Machine-learning estimates, not calculations

| compound | symmetry | case | method | E_bind ((Al_Hf–Mn_i)[1−] formed from Al_Hf[1−] + Mn_i[0], energy cost of separating the pair) [eV] |
|---|---|---|---|---|
| monoclinic HfO2 | P21/c | Al on Hf's site next to interstitial Mn | ML-HSE | 0.75 |